Neural-network predictions for real and hypothetical materials (not first-principles results).

With ML-HSE, we obtain for Rb₂ZrN₂ [Ibam, No. 72] an estimated bandgap of 2.42 eV. Calculations on CdIn₂S₄ [Fd3̄m, No. 227] with ML-GW (G0W0 from r2SCAN) yield an estimated bandgap of 2.44 eV. With ML-HSE, we obtain for Tl₂NbBr₂Cl₄ [C2/m, No. 12] an estimated bandgap of 1.51 eV. Calculations on NaTi₁₆Si₇O₅₆ [R3̄, No. 148] with ML-HSE yield an estimated bandgap of 0.63 eV.